compound	symmetry	system	method	remark	result
Si₀.₆₄Al₀.₂₁Ca₀.₁₅Ox glass	-	-	ML-r2SCAN+rVV10	a learned potential made the glass	energy of formation from the elements -3.09 eV/atom
SrP₄SeO₉	Pnma	diffusion of interstitial Sr, ion charge: 2, path: the easiest	ML-HSE06 on a learned potential's paths	-	migration barrier 1.63 eV
Si₀.₁₆₇B₀.₇₅₆N₀.₀₇₇:H glass (22 at.% H, density 2.615 g/cm³)	-	-	ML-r2SCAN+rVV10	a learned potential made the glass	energy of formation from the elements 0.14 eV/atom
V₂H₁₂C₇N₂O₁₂	P-1	-	ML-r2SCAN+rVV10	-	rigidity modulus 14.3 GPa
MgAl2Te3O	Pmm2	-	ML-r2SCAN+rVV10	without LO-TO splitting	highest optical phonon frequency at Γ 660 cm^-1
AuZn on Ge(110)	-	-	ML-r2SCAN with HSE06 band edges	this method failed a lab check	Schottky barrier Φn 0.69 eV
Ga₁₁Sc₃	Immm	-	ML-DFT-r2SCAN	-	K0 81 GPa
PdCa₂B₁₀	Pbam	-	ML-DFT-r2SCAN	-	plasma frequency ωp 1.88 eV
Ru₂Co₃	R-3m	-	ML-DFT-r2SCAN	-	plasma frequency ωp 5.94 eV
ErPt₂/ZnSe(001) interface	-	-	ML-r2SCAN with HSE06 band edges	this method failed a lab check; 4f levels left out	Schottky barrier Φn 0.70 eV
film of AlInAs₂(100) [zincblende (110)] on La₂Sn₂O₇(100)	-	-	ML-r2SCAN+rVV10	this method failed a lab check	W_sep 1.86 J m-2
NbPd₃/Si(110) interface	-	-	ML-r2SCAN with HSE06 band edges	this method failed a lab check	Schottky barrier Φn 0.58 eV
MgHgSi2As4	I-4	-	ML-r2SCAN+rVV10	-	predicted band gap 1.18 eV
K2RbYHF5	P3m1	(11-20) surface	ML-DFT-r2SCAN	-	ionisation energy 5.13 eV
InGa2Sb3	Cc	interstitial Ga, in the growth that favours it most	ML-r2SCAN+rVV10 with HSE06 band edges	further charges may be stable	E_form (EF at midgap) 1.70 eV
ordered AlAs₀.₈₇₅P₀.₁₂₅	F-43m	Pᵢ center	ML-DFT-HSE06	further charges may be stable	(+1/0) thermodynamic transition level above the valence band edge 0.85 eV
InHf₁₇Rb₃N₂₂	Pnnm	neutral v(N) center, under nitrogen-rich conditions	ML-DFT-r2SCAN	-	E_form 3.04 eV
Cr₃Mn₉Mg₃N₁₆O₈	P3₂21	-	ML-r2SCAN+U	-	predicted band gap 0.00 eV
amorphous Si30Al26Na23Ni21 oxide	-	-	ML-r2SCAN+rVV10	a learned potential made the glass	energy of formation from the elements -2.72 eV/atom
lithium orthothioborate	Pnma	P(B) center	ML-r2SCAN with HSE06 band edges	further charges may be stable	(+1/0) thermodynamic transition level above the valence band edge 1.30 eV
Ra3AgSi2O8	C2/m	-	ML-DFT-r2SCAN	-	hole effective mass 2.78 mₑ
CuS₂Cl in bilayer form	-	-	ML-r2SCAN+rVV10	this method failed a lab check	work of separation W_sep 0.273 J m-2
Y₂CaTe₄	Pnma	neutral v(Ca) center, under calcium-rich conditions	ML-r2SCAN+rVV10	-	E_form 5.14 eV
(116) In₂V₄La surface	I4/mmm	-	ML-DFT-r2SCAN	-	electron work function 3.62 eV